Pm-3m TmTl(110) on P63mc MgTe(10-10) was studied in ML-r2SCAN+rVV10 with HSE06 band edges (remark: this method failed a lab check; 4f levels left out), where its n-type SBH equals 1.2 eV. Within ML-r2SCAN+rVV10 with HSE06 band edges, the hexagonal Ti(10-10)/monoclinic La2SiO5(010) interface (remark: this method failed a lab check) is found to have an n-type SBH of 1.5 eV. Within ML-r2SCAN+rVV10 with HSE06 band edges, the TaN(10-10) (P-6m2)/orthorhombic Li2PdO2(011) interface (remark: this method failed a lab check) is found to have an n-type SBH of 1.7 eV. Within ML-r2SCAN+rVV10 with HSE06 band edges, I4/mcm Co2B(110) on Pn-3m SiC2N4(111) (remark: this method failed a lab check) is found to have an n-type SBH of 2.9 eV. Within ML-r2SCAN+rVV10 with HSE06 band edges, Fm-3m Pt(110) on Pnnm Bi2O2S(021) (remark: this method failed a lab check) is found to have an n-type SBH of 0.0 eV. Within ML-r2SCAN+rVV10 with HSE06 band edges, Pbcn W2C(101) on Cmcm DyCl3(010) (remark: this method failed a lab check; 4f levels left out) is found to have an n-type SBH of 0.3 eV. Within ML-r2SCAN+rVV10 with HSE06 band edges, the orthorhombic Ag3Sn(001)/monoclinic Ba2TiO4(010) interface (remark: this method failed a lab check) is found to have an n-type SBH of 3.0 eV. Within ML-r2SCAN+rVV10 with HSE06 band edges, the cubic TiC(100)/rhombohedral SnSb2Te4(0001) interface (remark: this method failed a lab check) is found to have an n-type SBH of 0.0 eV. the cubic Ca(100)/cubic MgIn2S4(100) interface was studied in ML-r2SCAN+rVV10 with HSE06 band edges (remark: this method failed a lab check), where its n-type SBH equals -0.1 eV. the tetragonal Sn(110)/orthorhombic GeS(100) interface was studied in ML-r2SCAN+rVV10 with HSE06 band edges (remark: this method failed a lab check), where its n-type SBH equals 1.0 eV. Within ML-r2SCAN+rVV10 with HSE06 band edges, the cubic Cu(111)/rhombohedral GaF3(01-12) interface (remark: this method failed a lab check) is found to have an n-type SBH of 0.8 eV. Within ML-r2SCAN+rVV10 with HSE06 band edges, the cubic ZrB12(110)/rhombohedral TlSbTe2(10-14) interface, lattice match 3 (remark: this method failed a lab check) is found to have an n-type SBH of 0.0 eV. Within ML-r2SCAN+rVV10 with HSE06 band edges, the cubic Rh(110)/cubic GaSb(100) interface (remark: this method failed a lab check) is found to have an n-type SBH of 0.6 eV. the tetragonal RuO2(100)/hexagonal MoS2(0001) interface, lattice match 2 was studied in ML-r2SCAN+rVV10 with HSE06 band edges (remark: this method failed a lab check), where its n-type SBH equals 1.2 eV. Within ML-r2SCAN+rVV10 with HSE06 band edges, the cubic Co2FeAl(100)/monoclinic Ga2O3(100) interface (remark: this method failed a lab check) is found to have an n-type SBH of 0.1 eV. Within ML-r2SCAN+rVV10 with HSE06 band edges, the cubic Pb(111)/cubic RbCl(100) interface (remark: this method failed a lab check) is found to have an n-type SBH of 2.5 eV. Within ML-r2SCAN+rVV10 with HSE06 band edges, the cubic Co(100)/cubic RbH(100) interface (remark: this method failed a lab check) is found to have an n-type SBH of 0.4 eV. Within ML-r2SCAN+rVV10 with HSE06 band edges, the tetragonal Sn(101)/tetragonal CaHCl(001) interface (remark: this method failed a lab check) is found to have an n-type SBH of 2.0 eV. Pm-3m CoAl(110) on C2/c Al2Ge2O7(100) was studied in ML-r2SCAN+rVV10 with HSE06 band edges (remark: this method failed a lab check), where its n-type SBH equals 1.9 eV. the trigonal PdTe2(0001)/tetragonal MgF2(100) interface was studied in ML-r2SCAN+rVV10 with HSE06 band edges (remark: this method failed a lab check), where its n-type SBH equals 3.0 eV. Within ML-r2SCAN+rVV10 with HSE06 band edges, P6/mmm TiB2(10-12) on Cmcm CaSO4(001) (remark: this method failed a lab check) is found to have an n-type SBH of 2.8 eV. Within ML-r2SCAN+rVV10 with HSE06 band edges, the cubic ThN(100)/hexagonal InN(10-10) interface, lattice match 2 (remark: this method failed a lab check) is found to have an n-type SBH of -0.7 eV. the tetragonal ZrH2(101)/hexagonal SrIn2P2(0001) interface was studied in ML-r2SCAN+rVV10 with HSE06 band edges (remark: this method failed a lab check), where its n-type SBH equals 0.8 eV. Within ML-r2SCAN+rVV10 with HSE06 band edges, the cubic TiIr3(110)/triclinic Bi4O7(110) interface (remark: this method failed a lab check) is found to have an n-type SBH of 0.4 eV. the cubic Ag(111)/cubic CdO(100) interface was studied in ML-r2SCAN+rVV10 with HSE06 band edges (remark: this method failed a lab check), where its n-type SBH equals -0.7 eV. Within ML-r2SCAN+rVV10 with HSE06 band edges, C2/m Nb2Se(001) on Cmc21 Si2N2O(110) (remark: this method failed a lab check) is found to have an n-type SBH of 3.9 eV. Within ML-r2SCAN+rVV10 with HSE06 band edges, the cubic ScNi2(100)/HfO2(011) (Pbca) interface, lattice match 4 (remark: this method failed a lab check) is found to have an n-type SBH of 1.5 eV. Within ML-r2SCAN+rVV10 with HSE06 band edges, the cubic Pd(100)/cubic KHgF3(100) interface (remark: this method failed a lab check) is found to have an n-type SBH of 0.7 eV. the hexagonal Er(0001)/rhombohedral Ga2O3(0001) interface was studied in ML-r2SCAN+rVV10 with HSE06 band edges (remark: this method failed a lab check; 4f levels left out), where its n-type SBH equals 0.2 eV. Pm-3m Ni3Ge(111) on P-3m1 HfSe2(0001) was studied in ML-r2SCAN+rVV10 with HSE06 band edges (remark: this method failed a lab check), where its n-type SBH equals 0.1 eV. Within ML-r2SCAN+rVV10 with HSE06 band edges, the hexagonal MoP(10-10)/orthorhombic Mg2SiO4(101) interface (remark: this method failed a lab check) is found to have an n-type SBH of 3.7 eV. the orthorhombic Y4C5(100)/monoclinic BiSe2(10-1) interface was studied in ML-r2SCAN+rVV10 with HSE06 band edges (remark: this method failed a lab check), where its n-type SBH equals 0.3 eV.